Machine-learning estimates for materials that may not exist (not simulated directly)

When the (11-20) surface of ZnTiO3 (space group R-3c) is calculated with ML-r2SCAN meta-GGA, the ionisation energy is 7.12 eV.
We ran ML-r2SCAN meta-GGA on the (1 0 2) surface plane of ZnHgS2 (space group I-42d) and found that its ionisation energy is 6.07 eV.
When the (01-11) surface plane of Ca6N3IBr2 (space group P-3m1) is calculated with ML-r2SCAN meta-GGA, the ionisation energy is 4.08 eV.
When the (01-12) surface plane of CaMn2O3 (space group P-3m1) is calculated with ML-r2SCAN+U, the ionisation energy is 3.68 eV.
When the (0001) surface plane of SiGeS3 (space group P-3m1) is calculated with ML-r2SCAN+rVV10, the ionisation energy is 5.73 eV.
When the (10-11) surface of KTl2CrF6 (space group P-3m1) is calculated with ML-r2SCAN meta-GGA, the ionisation energy is 5.10 eV.
We ran ML-r2SCAN+rVV10 on the (0001) surface plane of Mg2As2Se6 (space group P-31c) and found that its ionisation energy is 6.36 eV.
We ran ML-r2SCAN+rVV10 on the (001) surface of Ba5V2O9(O2) (space group C2/c) and found that its ionisation energy is 3.49 eV.
When the (1 0 0) surface plane of PdAu2Si2Se6 (space group Pbam) is calculated with ML-r2SCAN+rVV10, the ionisation energy is 5.68 eV.
When the (2 0 1) surface plane of AuTaO4 (space group Cmmm) is calculated with ML-r2SCAN meta-GGA, the ionisation energy is 6.96 eV.
We ran ML-r2SCAN meta-GGA on the (1 0 0) surface plane of BeP4 (space group P2_1/c) and found that its ionisation energy is 4.70 eV.
When the (310) surface of NdCu3Fe4O12 (space group Im-3) is calculated with ML-r2SCAN+U+rVV10 (remark: 4f levels left out), the ionisation energy is 5.92 eV.
When the (1 1 0) surface plane of Ba2MgIrO6 (space group Fm-3m) is calculated with ML-r2SCAN meta-GGA, the ionisation energy is 5.05 eV.
When the (0 0 1) surface plane of YPS (space group Pnma) is calculated with ML-r2SCAN+rVV10, the ionisation energy is 5.75 eV.
When the (1 0 0) surface plane of Bi2OS2 (space group Pnma) is calculated with ML-r2SCAN+rVV10, the ionisation energy is 5.42 eV.
When the (1 0 1) surface plane of CdIn2GeN4 (space group I-42m) is calculated with ML-r2SCAN+rVV10, the ionisation energy is 5.13 eV.